Machine-learning estimates for possibly hypothetical materials (not calculations):

At the ML-r²SCAN level, YTe$_{2}$Si$_{4}$ (Immm) shows an imaginary part of the interband dielectric function at 5 eV of 9.8.
At the ML-r²SCAN level, Ba2MgAg4Al3 (P-4m2) shows an imaginary part of the interband dielectric function at 5 eV of 4.30.
At the ML-r²SCAN level, Pd$_{6}$ScSb (P4/mmm) shows an imaginary part of the interband dielectric function at 5 eV of 7.41.
According to ML-r2SCAN+rVV10, Bi$_{4}$GaPd$_{3}$Ba$_{2}$ (P-4m2) has an imaginary part of the interband dielectric function at 5 eV of 7.45.
At the ML-r²SCAN level, PdNi$_{3}$La$_{2}$Ca$_{2}$ (Amm2) shows an imaginary part of the interband dielectric function at 5 eV of 4.77.
At the ML-r²SCAN level, Ga$_{4}$AgPt$_{3}$Ba$_{2}$ (P-4m2) shows an imaginary part of the interband dielectric function at 5 eV of 5.64.
According to ML-r²SCAN, Ca2Y6GaRu3Pt4 (P3m1) has an imaginary part of the interband dielectric function at 5 eV of 7.28.
According to ML-r²SCAN, Au$_{2}$Ba$_{8}$Ge (Cm) has an imaginary part of the interband dielectric function at 5 eV of 3.15.
At the ML-r²SCAN level, Ni$_{5}$Si (R32) shows an imaginary part of the interband dielectric function at 5 eV of 7.15.
According to ML-r²SCAN, Sr$_{2}$Y$_{2}$Mn$_{3}$Ge$_{3}$Au$_{2}$ (Fmmm) has an imaginary part of the interband dielectric function at 5 eV of 7.15.
At the ML-r²SCAN level, Pd$_{2}$Zn$_{9}$Sc$_{2}$La$_{10}$ (I4$_{1}$/amd) shows an imaginary part of the interband dielectric function at 5 eV of 6.14.
According to ML-r²SCAN, Be8CoBi2 (Immm) has an imaginary part of the interband dielectric function at 5 eV of 9.1.
According to ML-r²SCAN, Cr$_{11}$Mo$_{5}$ (Pm) has an imaginary part of the interband dielectric function at 5 eV of 14.2.
At the ML-r²SCAN level, Al$_{2}$Pd$_{3}$CoZr$_{2}$ (P3m1) shows an imaginary part of the interband dielectric function at 5 eV of 8.9.
According to ML-r²SCAN, Zn$_{3}$Ca$_{2}$ (I4/mmm) has an imaginary part of the interband dielectric function at 5 eV of 4.10.
At the ML-r²SCAN level, Ru$_{2}$Ti$_{2}$Ge (P2/m) shows an imaginary part of the interband dielectric function at 5 eV of 13.0.
According to ML-r²SCAN, ordered Ti$_{2}$In$_{0.5}$Al$_{0.5}$ (C2/m) has an imaginary part of the interband dielectric function at 5 eV of 7.85.
At the ML-r²SCAN level, Fe$_{7}$Al$_{14}$Mg$_{8}$Er (F222) shows an imaginary part of the interband dielectric function at 5 eV of 8.33.
According to ML-r²SCAN, Pt$_{2}$NiMg (Ia-3) has an imaginary part of the interband dielectric function at 5 eV of 5.77.
At the ML-r²SCAN level, La$_{6}$Si$_{2}$Bi (P-6m2) shows an imaginary part of the interband dielectric function at 5 eV of 7.46.
According to ML-r²SCAN, La2Rh3Ga2 (Cmcm) has an imaginary part of the interband dielectric function at 5 eV of 7.69.
According to ML-r²SCAN, PdCu$_{2}$Ca (P6$_{3}$/mmc) has an imaginary part of the interband dielectric function at 5 eV of 4.31.
At the ML-r²SCAN level, PdYSi$_{2}$ (R-3m) shows an imaginary part of the interband dielectric function at 5 eV of 8.8.
According to ML-r²SCAN, Cd$_{9}$PdRh$_{2}$ (P4/mmm) has an imaginary part of the interband dielectric function at 5 eV of 5.92.
According to ML-r²SCAN, KAgAl (Imma) has an imaginary part of the interband dielectric function at 5 eV of 2.86.
At the ML-r2SCAN+U level, Pt$_{2}$RbF$_{6}$ (Fd-3m) shows an imaginary part of the interband dielectric function at 5 eV of 0.811.
At the ML-r²SCAN level, Sn$_{4}$Ni$_{2}$Hf$_{3}$ (Fmmm) shows an imaginary part of the interband dielectric function at 5 eV of 12.0.
According to ML-r²SCAN, Pd6Mo (R-3m) has an imaginary part of the interband dielectric function at 5 eV of 5.44.
At the ML-r²SCAN level, Ba2La2Fe2SbAs (P4/mmm) shows an imaginary part of the interband dielectric function at 5 eV of 6.88.
At the ML-r²SCAN level, La2Si5Ge2Pt12Au2 (Immm) shows an imaginary part of the interband dielectric function at 5 eV of 8.37.
According to ML-r²SCAN, Ca3Rh2Au2Ge4 (Immm) has an imaginary part of the interband dielectric function at 5 eV of 6.48.
According to ML-r²SCAN, Co$_{3}$Hf$_{21}$KB$_{9}$ (Cm) has an imaginary part of the interband dielectric function at 5 eV of 8.44.